Estimated by a model fitted to DFT

Pm-3m TiIr3(110) on Pm-3m HfRu(100) was studied in ML-predicted r2SCAN+rVV10, where its work of separation equals 5.69 J/m². Within ML-predicted r2SCAN+rVV10, I4/mmm NbGa3(001) on a P63/mmc Hf(10-10) substrate is found to have a work of separation of 3.75 J/m². I4/mmm WSi2(101) on a Pm-3n V3Ge(100) substrate was studied in ML-predicted r2SCAN+rVV10, where its work of separation equals 4.03 J/m². Within ML-predicted r2SCAN+rVV10, Fm-3m Cs2ZrCl6(111) on R-3m RbHoS2(0001) is found to have a work of separation of 0.25 J/m². Within ML-predicted r2SCAN+rVV10, P63/mmc Ti2InN(10-10) on a P4/mmm TaRu(101) substrate is found to have a work of separation of 2.19 J/m². Within ML-predicted r2SCAN+rVV10, Pm-3m YPd3(100) on a Cmce LaOS(201) substrate (remark: this method failed a lab check: work of separation) is found to have a work of separation of 2.24 J/m². Within ML-predicted r2SCAN+rVV10, CoAl(110) on a NaTaO3(120) substrate (remark: this method failed a lab check: a work of adhesion's change between two substrates) is found to have a work of separation of 0.86 J/m². Within ML-predicted r2SCAN+rVV10, Cu3Au(111) on an InTaO4(010) substrate (remark: this method failed a lab check: a work of adhesion's change between two substrates) is found to have a work of separation of 1.37 J/m². Pd(111) on a polar orthorhombic hafnia-structured HfO2(100) substrate was studied in ML-predicted r2SCAN+rVV10 (remark: this method failed a lab check: a work of adhesion's change between two substrates), where its work of separation equals 1.32 J/m². Within ML-predicted r2SCAN+rVV10, Fd-3m YIr2(111) on a P4/mcc NbTe4(111) substrate is found to have a work of separation of 2.67 J/m². Within ML-predicted r2SCAN+rVV10, Fm-3m Ni(111) on a P4/nmm LaSF(001) substrate (remark: this method failed a lab check: work of separation) is found to have a work of separation of 1.9 J/m². Pnma Ca2SiO4(010) on a R-3m LiCoO2(0001) substrate was studied in ML-predicted r2SCAN+rVV10, where its work of separation equals 1.63 J/m². Within ML-predicted r2SCAN+rVV10, Im-3m W(100) on a P6/mmm CoSn(10-10) substrate is found to have a work of separation of 4.24 J/m². CoAl(110) on an IrO2(101) substrate was studied in ML-predicted r2SCAN+rVV10 (remark: this method has passed no lab check, and failed one on pairs that react), where its work of separation equals 3.57 J/m². Within ML-predicted r2SCAN+rVV10, R-3m Pt3Te4(0001) on a P41212 TeO2(110) substrate (remark: this method failed a lab check: work of separation) is found to have a work of separation of 0.22 J/m². Within ML-predicted r2SCAN+rVV10, Sb(0001) on SiC(110) (zinc blende structure) (remark: this method failed its lab check) is found to have a work of separation of 1.18 J/m². I4/mcm Ta2Si(211) on a Fm-3m KCl(100) substrate was studied in ML-predicted r2SCAN+rVV10 (remark: this method failed a lab check: work of separation), where its work of separation equals 0.5 J/m². Fd-3m Fe3O4(100) on a Pm-3m Ti3AlN(110) substrate was studied in ML-predicted r2SCAN+rVV10, where its work of separation equals 4.1 J/m². Within ML-predicted r2SCAN+rVV10, I4/mmm TiAl3(101) on I4/mmm Na2HgO2(110) (remark: this method failed a lab check: work of separation) is found to have a work of separation of 3.22 J/m². P4/mmm CoPt(001) on a C2/m NbAs2(10-1) substrate was studied in ML-predicted r2SCAN+rVV10, where its work of separation equals 3.03 J/m². Within ML-predicted r2SCAN+rVV10, Pm-3m CuAu3(100) on an I4/mcm TiSb2(110) substrate is found to have a work of separation of 2.46 J/m². P6/mmm ThIr5(10-10) on a Pm-3m LuMg(110) substrate was studied in ML-predicted r2SCAN+rVV10, where its work of separation equals 4.75 J/m². Within ML-predicted r2SCAN+rVV10, P63/mmc AgCoO2(0001) on P42/mnm MnF2(101) is found to have a work of separation of 0.77 J/m². Within ML-predicted r2SCAN+rVV10, P4/nmm AgLaOS(102) on P4/nmm NdSF(001) is found to have a work of separation of 1.2 J/m². P6/mmm HfB2(0001) on an I4/mmm La2BiO2(103) substrate was studied in ML-predicted r2SCAN+rVV10, where its work of separation equals 2.48 J/m². I-4 Ni3P(100) on a P63/mcm Y5Ge3(10-10) substrate was studied in ML-predicted r2SCAN+rVV10, where its work of separation equals 3.38 J/m². Within ML-predicted r2SCAN+rVV10, I-42d ZnGeAs2(101) on a F-43m AlAs(110) substrate is found to have a work of separation of 0.91 J/m². Within ML-predicted r2SCAN+rVV10, Ru(0001) on Al2O3(01−12) (corundum structure) (remark: this method failed a lab check: a work of adhesion's change between two substrates) is found to have a work of separation of 1.68 J/m². Cmcm SrSn(010) on a Pnma ScAlO3(110) substrate was studied in ML-predicted r2SCAN+rVV10 (remark: this method failed a lab check: work of separation), where its work of separation equals 1.41 J/m². P42/n Nb3Si(100) on an Immm Rb2PtS2(001) substrate was studied in ML-predicted r2SCAN+rVV10 (remark: this method failed a lab check: work of separation), where its work of separation equals 0.85 J/m². Pbcn V2C(110) on R-3 BaSnF6(01-12) was studied in ML-predicted r2SCAN+rVV10 (remark: this method failed a lab check: work of separation), where its work of separation equals 2.82 J/m². Ibam SiS2(010) on Pnma Sb2Se3(100) was studied in ML-predicted r2SCAN+rVV10, where its work of separation equals 0.19 J/m².